interface between Zn(0001) and MnP-type NiGe(011) by ML-r2SCAN+rVV10 (remark: this method failed a lab check) -> contact angle 1 degrees
Tl₂Y [Cmmm] by ML-r²SCAN -> volume 26.6 Å³/atom
Zr3Hg4Se [I4/mcm] by ML-r²SCAN -> rms Fermi velocity 3.49 ×10⁵ m/s
TaTe₆Pb₂W [P1̄] by ML-r²SCAN -> permittivity at 633 nm (ε2) 12.7
Au₄YSb [F4̄3m] by ML-r²SCAN -> colour CIELAB (L*) 82.7
interface between NiAl(110) and B-ended rhenium diboride-type ReB₂(0001) by ML-r2SCAN+rVV10 (remark: this method failed a lab check) -> contact angle 67 degrees
Ir₂Cu₂Al₈Y [P4mm] by ML-r²SCAN -> elastic constant (C12) 80 GPa
ZnGa2TiN4 [P-1] by ML-r2SCAN+rVV10 -> elastic constant (C44) 75.1 GPa
Ca₂GaGe₂BiS₁₃ [Cmc2₁] by ML-r2SCAN+rVV10 -> distance to the next conduction band 0.00 eV
SnFe₆Ge [P4/mmm], neutral missing Sn atom (v_Sn), Sn-rich by ML-r²SCAN -> unrelaxed formation energy 2.35 eV
Ge2MnSn [P4/mmm] by ML-r²SCAN -> log moment slope with log volume 1.03
interface of ZnO with Al₀.₁₈₇₅Ga₀.₈₁₂₅N grown on GaN(0001) by ML-HSE06 + SOC -> estimated second layer's gap 3.36 eV